Machine-learning estimates, not calculations

| Formula | Symmetry | Case | Method | Remark | Result |
|---|---|---|---|---|---|
| c-Si | - | Ag_Si-Sb_Si complex | surrogate HSE06 | shallow levels aren't counted | +1/0 ionization level above the VBM 0.35 eV |
| orthorhombic Si2N2O | - | 1NN complex of W occupying one Si site with a single Ge atom replacing Si | ML-estimated HSE06 | - | binding energy of the complex formed via Ge_Si(0) + W_Si(+1) → Ge_Si–W_Si(+1) 0.07 eV |
| 4H-SiC | - | Sc_C substitutional defect with one Sc atom in place of a host Si atom as its nearest neighbour | ML-predicted HSE06 | shallow levels aren't counted | +2/+1 level, VBM-referenced 0.36 eV |
| bulk hexagonal BN | - | B on N's site next to Ca on B's site | ML-predicted HSE06 | - | binding energy (positive if they attract) (B_N(0) + Ca_B(+1) → B_N–Ca_B(+1)) 3.27 eV |
| bixbyite In2O3 | - | one Cu atom in an interstitial position and substitutional W on the In site on neighbouring sites | estimated HSE06 | - | binding energy (positive if they attract) (W_In(+3) + Cu_i(+2) → W_In–Cu_i(+5)) -1.88 eV |
| CaF2 | Fm-3m | nearest-neighbour pair of the N-on-F substitution and one Al atom in place of a host Ca atom | ML-predicted HSE06 | - | association energy for Al_Ca(+1) + N_F(+1) → Al_Ca–N_F(+2) 0.64 eV |
| monoclinic ZrO2 | - | 1NN complex of the V_Zr defect with the Se-on-O substitution | surrogate HSE06 | - | binding energy for all-neutral constituents 4.41 eV |
| zinc-blende SiGe | F-43m | first-neighbour pair formed by Ba at a site normally held by Ge and an extra Co atom between lattice sites, an ordered alloy | ML-predicted HSE06 | - | binding energy (positive if they attract) (Ba_Ge(-2) + Co_i(+1) → Ba_Ge–Co_i(-1)) 1.08 eV |
| rhombohedral LaAlO3 | - | first-neighbour pair formed by the Li_La substitutional defect and the Ba_La substitutional defect | ML-HSE06 | - | binding energy for E_F pinned at the valence band's top 0.77 eV |
| α-Ge | - | substitutional selenium on the germanium sublattice paired with a H_i interstitial | ML-predicted HSE06 | - | binding energy of the neutral pair 1.91 eV |
| alpha-Al2O3 | - | S at a site normally held by O and C occupying one Al site side by side | ML-estimated HSE06 | shallow levels aren't counted | ε(+1/0) measured down from the conduction band edge 3.24 eV |
| wurtzite GaN | - | single Ti atom replacing Ga next to substitutional Hf on the Ga site | estimated HSE06 | shallow levels aren't counted | energy of the +2/+1 transition below the conduction band bottom 0.88 eV |
| monoclinic HfO2 | - | interstitial Cu next to interstitial Fe | ML-HSE06 | - | binding energy (positive if they attract) (Cu_i(-1) + Fe_i(-1) → Cu_i–Fe_i(-2)) 0.52 eV |
| tetragonal SrTiO3 | - | nearest-neighbor pair of a Mn atom occupying a Sr site and Cu substituting for Ti | ML-predicted HSE06 | shallow levels aren't counted | +3/+2 charge-state transition energy above the VBM 0.28 eV |
| zinc-blende AlAs | - | Ge atom at an interstitial site [+2] | ML-r2SCAN | - | activation energy for migration 1.34 eV |
| HfZrO4 | Pc | Mg_Hf-Zn_Zr pair, an ordered alloy | ML-estimated HSE06 | shallow levels aren't counted | E(0/-1) − E_VBM 1.21 eV |
| InGaZnO4 | P2/m | B on the Ga site paired with substitutional Sr on the Zn sublattice, an ordered alloy | surrogate HSE06 | shallow levels aren't counted | transition level above valence band (+2/+1) 0.07 eV |
| gallium oxide (Ga2O3) | C2/m, no. 12 | vanadium diffusing interstitially, β-phase, 2+ charge state | ML-predicted HSE06 | - | migration barrier 1 eV |
| 2H-WS2 | P63/mmc | defect pair of vanadium at an interstitial site and a tungsten vacancy defect | estimated HSE06 | shallow levels aren't counted | (0/1−) defect level below the bottom of the conduction band 1.2 eV |
| zinc-blende ZnTe | - | -2 state of W_Zn + V_Zn complex | ML-estimated HSE06 | - | migration barrier 1.67 eV |
| rutile GeO2 | - | interstitial vanadium paired with interstitial Be | ML-estimated HSE06 | - | pairing energy for neutral defects (> 0 is attractive) 1.39 eV |
| hafnon (HfSiO4) | - | La_Si-V_O complex | surrogate HSE06 | shallow levels aren't counted | -2/-3 thermodynamic level (from VBM) 6.83 eV |
| litharge-type SnO | - | N on O's site next to Y on Sn's site | estimated HSE06 | - | binding energy (positive if they attract) (N_O(-1) + Y_Sn(+1) → N_O–Y_Sn(0)) 0.33 eV |
| zinc-blende CdTe | F-43m | nearest-neighbor pair of La replacing a Cd atom and Be on the Cd site | surrogate HSE06 | - | energy gain upon Be_Cd(0) + La_Cd(+1) → Be_Cd–La_Cd(+1) 0.17 eV |